# A fitted model's guesses (not calculations)

When the interface between Bi (0001) and Zr-ended orthorhombic perovskite-structured SrZrO$_3$ (101) is calculated with ML-r²SCAN+rVV10 with HSE06 band edges, the Schottky barrier height for electrons is 2.61 eV. We ran ML-r²SCAN+rVV10 with HSE06 band edges on Cu(111) on LiCl(110) (rock salt structure) and found that its Schottky barrier height for electrons is 3.91 eV. We ran ML-r²SCAN+rVV10 with HSE06 band edges on the interface between La (111) and orthorhombic perovskite-structured NaTaO$_3$ (010) and found that its Schottky barrier height for electrons is 0.01 eV. We ran ML-r²SCAN+rVV10 with HSE06 band edges on RuAl(110) on CaWO4(112) (scheelite structure) and found that its Schottky barrier height for electrons is 1.36 eV.